A fitted model's guesses for possibly hypothetical materials (not first-principles results)

Compound, Space group, Case, Functional, Remark, Result
amorphous Sn22Ag4Se64Te10, -, -, ML-r²SCAN+rVV10, a learned potential made the glass, formation energy per atom -0.14 eV per atom
Fe(110)/KBr(001), -, -, ML-r²SCAN+rVV10 with HSE06 band edges, -, φ_Bn 1.86 eV
(201)-oriented lead(II) oxide surface, Pbcm, from the bulk band edges, ML-HSE06, -, valence band maximum below the vacuum level 5.43 eV
Li4ZrNb4Ge3O20, Cmcm, "(001) surface, from the bulk band edges", ML-r2SCAN, -, valence band maximum below the vacuum level 7.16 eV
"Ge–Sb–Te–Se glass (33 at.% Ge, 9 at.% Sb, 40 at.% Te and 18 at.% Se)", -, -, ML-r²SCAN with HSE06's shift, a learned potential made the glass; this method failed a lab check, estimated E_Tauc 0.63 eV
Ti2V9Se16, P-1, (100) surface, ML-r2SCAN, -, ΔE_OH* (r2SCAN) -0.40 eV
monolayer GaSe on AuAl2(111), -, -, ML-r²SCAN+rVV10, -, W_ad (unrelaxed) 0.35 J/m2
"Ge₀.₅Si₀.₅/Ga₀.₂₅In₀.₇₅P heterojunction, coherently strained to (001)-oriented GaAs", -, -, ML-HSE06 + spin-orbit coupling, this method failed a lab check, conduction band offset ΔE_c (positive if lower in Si₀.₅Ge₀.₅) 0.17 eV
zinc orthostannate, R32, -, ML-r²SCAN+rVV10, -, bulk elastic modulus 158 GPa
Hf4CuSi4 on 6H-SiC(0001), -, -, ML-r²SCAN with HSE06 band edges, this method failed a lab check, φ_Bn 0.74 eV
amorphous Hf67Ta19Si14 oxide, -, -, ML-r2SCAN, a learned potential made the glass, static dielectric constant 16.0
Gd-Zn-Ga compound GdZnGa₃, Pm3̄m, -, ML-r2SCAN, -, ω_p 4.78 eV
two-layer TiPO₃F slab, -, -, ML-r²SCAN+rVV10, this method failed a lab check, ideal work of separation 0.373 J/m2
Ga₂AsSb(110) contacted by V₃Sb, -, -, ML-r2SCAN, -, interfacial energy σ 0.97 J/m2
Ti-In compound TiIn, P4/mmm, (101) slab, an ML model of the study of adsorption in HSE06+D4 (starting from r²SCAN+rVV10's structures), -, S adsorption energy (HSE06+D4) -2.77 eV
"In₀.₃₁₂₅Ga₀.₆₈₇₅As₀.₃₁₂₅Sb₀.₆₈₇₅/Ga₀.₉₃₇₅Al₀.₀₆₂₅Sb heterojunction, coherently strained to (001)-oriented GaSb", -, -, ML-HSE06 + spin-orbit coupling, this method failed a lab check, valence band offset ΔE_v (positive if lower in Al₀.₀₆₂₅Ga₀.₉₃₇₅Sb) -0.07 eV
"Ca₀.₅Pb₀.₅Zr₀.₅Hf₀.₅O₃/SrHfO₃ heterojunction, coherently strained to (001)-oriented SrHfO₃", -, -, an ML model of a dielectric-dependent hybrid + spin-orbit coupling, this method failed a lab check, conduction band offset ΔE_c (positive if lower in Ca₀.₅Pb₀.₅Zr₀.₅Hf₀.₅O₃) 0.51 eV
NaAgSiTe₃, C2/m, -, ML-G0W0 with spin-orbit coupling, -, estimated energy gap 1.42 eV
magnesium cadmium selenide (Mg₂CdSe₃), I4̄m2, -, ML-r²SCAN and r²SCAN+rVV10, -, ion-clamped dielectric constant 4.85
Ba₂Ra₂H₄BrCl₃, P1̄, -, ML-r2SCAN, -, m_e* 0.75 m_0
"B-Si-O-N glass (cation ratio B:Si = 65:35, N/(N+O) = 0.52)", -, -, ML-r²SCAN with HSE06's shift, a learned potential made the glass; this method failed a lab check, estimated E_Tauc 4.82 eV
lithium silver rhodium fluoride (LiAg₆Rh₂F₂₁), P2₁/c, -, ML-r2SCAN, -, bulk elastic modulus 40.5 GPa
strontium calcium magnesium nitride (Sr₂CaMg₂N₂), P2₁/m, -, ML-r2SCAN, -, bulk resistivity at room temperature 16.7 μΩ-cm
"β-Al₀.₅In₀.₂₅Ga₁.₂₅O₃/β-AlGa₀.₅In₀.₅O₃ heterojunction, coherently strained to (001)-oriented β-Ga₂O₃", -, -, an ML model of a dielectric-dependent hybrid + spin-orbit coupling, this method failed a lab check, valence band offset ΔE_v (positive if lower in β-AlIn₀.₅Ga₀.₅O₃) 0.03 eV
Ca₃FeGe₂O₈, Pmc2₁, -, ML-HSE06, -, estimated energy gap 2.47 eV
amorphous Hf44Pb36La10W10 oxide, -, -, ML-r²SCAN+rVV10, a learned potential made the glass, formation energy per atom -2.86 eV per atom
Hf₃Sc₁₄Zn₃Fe₂Cu₆Rh₁₂, P2₁/m, "neutral vacant Hf site (Va_Hf), Hf-rich", ML-r2SCAN, -, formation energy E_f 2.66 eV
BaSi₅Ag₃W₂, P3̄m1, -, ML-r2SCAN, -, modulus of rigidity 56 GPa
Al₉Ga₃Si₃Ni₂O₂₆, Pna2₁, -, ML-r2SCAN, -, hole effective mass 18.8 m_0
indium in rhodium at 900 K, -, -, ML-r2SCAN, -, free energy change per solute atom on segregation from the bulk to grain boundaries -0.51 eV
Mg₂MnTeO₆, R3, -, ML-r2SCAN, -, m_e* 0.44 m_0
CrTeF4, C2/c, -, ML-r²SCAN+U, -, m_e* 2.17 m_0